Cs2CaNbF8 (I-4) | ML-r2SCAN shifted to the HSE06 gap | birefringence at long wavelengths 0.0113
Li3Cd2GeBr9 (P-3m1) | ML-r2SCAN+rVV10 shifted to the HSE06 gap | birefringence at long wavelengths 0.0129
RbNa2PO4 (Pna21) | ML-r2SCAN shifted to the HSE06 gap | birefringence at long wavelengths 0.0040
CsTbTe2 (R-3m) | ML-r2SCAN+rVV10 shifted to the HSE06 gap | birefringence at long wavelengths 0.128
Ba6Ca3Al4P10 (R-3c) | ML-r2SCAN+rVV10 shifted to the HSE06 gap | birefringence at long wavelengths 0.055
Ra3Ga2Si4O14 (C2) | ML-r2SCAN shifted to the HSE06 gap | birefringence at long wavelengths 0.0186
Li4PdTiO6 (C2) | ML-r2SCAN shifted to the HSE06 gap | birefringence at long wavelengths 0.173
CsC2SbH6O2 (C2/c) | ML-r2SCAN shifted to the HSE06 gap | birefringence at long wavelengths 0.068
CsAgPuS3 (Cmcm) | ML-r2SCAN+rVV10 shifted to the HSE06 gap | birefringence at long wavelengths 0.52
Nb8VInO24 (P2/c) | ML-r2SCAN shifted to the HSE06 gap | birefringence at long wavelengths 0.064
HfF2 (P21/c) | ML-r2SCAN+U shifted to the HSE06 gap | birefringence at long wavelengths 0.65
C6H18MnHgN4Sb2Se5 (P-1) | ML-r2SCAN+rVV10 shifted to the HSE06 gap | birefringence at long wavelengths 0.222
Sr8Ga10O5(BO3)12 (P-1) | ML-r2SCAN shifted to the HSE06 gap | birefringence at long wavelengths 0.036
GdYReBr10 (Cm) | ML-r2SCAN+rVV10 shifted to the HSE06 gap | birefringence at long wavelengths 0.062
Ni2Mo3O12 (Pbcn) | ML-r2SCAN+U+rVV10 shifted to the HSE06 gap | birefringence at long wavelengths 0.038
Cu2GeSe2O (Cmc21) | ML-r2SCAN shifted to the HSE06 gap | birefringence at long wavelengths 0.36
B7H9N2O4P (Cm) | ML-r2SCAN+rVV10 shifted to the HSE06 gap | birefringence at long wavelengths 0.079
GdSbCl6 (C2) | ML-r2SCAN+rVV10 shifted to the HSE06 gap | birefringence at long wavelengths 0.066
K2OsF6 (P-3m1) | ML-r2SCAN shifted to the HSE06 gap | birefringence at long wavelengths 0.034
BaGa2Br2Cl6 (P32) | ML-r2SCAN+U+rVV10 shifted to the HSE06 gap | birefringence at long wavelengths 0.0261
CaLu4Cu6Se10 (P-1) | ML-r2SCAN shifted to the HSE06 gap | birefringence at long wavelengths 0.081
NaOH·H2O (Pbca) | ML-r2SCAN+rVV10 shifted to the HSE06 gap | birefringence at long wavelengths 0.029
RbScHBP2O9 (P-1) | ML-r2SCAN shifted to the HSE06 gap | birefringence at long wavelengths 0.0228
RbMn(CN)3 (P21/c) | ML-r2SCAN shifted to the HSE06 gap | birefringence at long wavelengths 0.196